ML estimates for materials that may not exist (not simulated directly):

- trigonal AlGa8Si28As9 [#156], temperature: 300: ML-DFT (r2SCAN) isotope-pure κph at room temperature, averaged over directions (BTE, r2SCAN) 35 W m-1 K-1
- triclinic Na3CaNi3AlF14 [#2], 300 K: ML-DFT (r2SCAN) isotopically pure κph 1.71 W m-1 K-1